| crystal | symmetry | method | result |
|---|---|---|---|
| lanthanum lutetium beryllium sulfide La₃LuBeS₇ | P6₃ | ML-r2SCAN | m*_DOS,h 1.28 m₀ |
| potassium actinium scandium telluride K₃AcSc₂Te₆ | C2/m | ML-r2SCAN+rVV10 shifted to the HSE06 gap | static index of refraction (electronic only) 2.53 |
| Ag2Ga2Se3S | C2 | ML-r2SCAN+rVV10 shifted to the HSE06 gap | direct absorption onset at α = 1 μm⁻¹ 1.79 eV |
| La-Zn-Li compound LaZn₆Li₆ | I4/m | ML-r2SCAN | root-mean-square Fermi velocity 5.32 ×10⁵ m/s |